{"compound": "Cs2PtFS4I", "space_group": "P21", "method": "ML-HSE06", "estimated band gap [eV]": 2.65}
{"compound": "Mg2AsO4", "space_group": "Cmce", "method": "ML-HSE06", "estimated band gap [eV]": 2.96}
{"compound": "MgYInSe4", "space_group": "Imma", "method": "ML-GW (G0W0 from r2SCAN)", "estimated band gap [eV]": 1.67}
{"compound": "cyanogen chloride (CNCl)", "space_group": "Pmmn", "method": "ML-HSE06+D3", "estimated band gap [eV]": 6.77}
{"compound": "C14H16N2O6Zn", "space_group": "P-1", "method": "ML-HSE06", "estimated band gap [eV]": 3.96}
{"compound": "Bi3Ir7O23", "space_group": "I4/m", "method": "ML-HSE06", "estimated band gap [eV]": 0.00}
{"compound": "KY2TaO6", "space_group": "C2/m", "method": "ML-HSE06", "estimated band gap [eV]": 5.69}
{"compound": "BiCuCl4", "space_group": "I41/a", "method": "ML-HSE06", "estimated band gap [eV]": 2.80}